Machine-learning estimates, not calculations

Compound; Functional; Remark; Work of separation [J/m²]
film of cubic Fe(100) on rhombohedral MoS2(0001); ML-estimated r²SCAN+rVV10; this method failed a lab check: work of separation; 1.7
Fm-3m CoSi2(111) on I41/amd NbBO4(100); ML-estimated r²SCAN+rVV10; this method failed a lab check: work of separation; 1.5
P6/mmm NbAu2(10-10) on I41md NbAs(001); ML-estimated r²SCAN+rVV10; -; 4.7
film of TiSi2-type RuAl2(001) on NaCl-type HoN(100); ML-estimated r²SCAN+rVV10; -; 1.8
Fd-3m PrPt2(100) on P63/mmc Hf3Al3C5(0001); ML-estimated r²SCAN+rVV10; -; 3.2
film of cubic LaMg(110) on orthorhombic CoGe2(201); ML-estimated r²SCAN+rVV10; -; 2.6
film of orthorhombic HfSi(001) on trigonal BaMg2P2(0001); ML-estimated r²SCAN+rVV10; this method failed a lab check: work of separation; 1.4
film of cubic Cu3Au(100) on brownmillerite-type Ca2Al2O5(110); ML-estimated r²SCAN+rVV10; this method failed a lab check: work of separation; 1.3